Approximate values from a learned model for possibly hypothetical materials (not simulated directly)

Calculations on amorphous Si72Sc20Al8 oxide with ML-r²SCAN (remark: a learned potential made the glass) yield a formation energy of -3.06 eV/atom.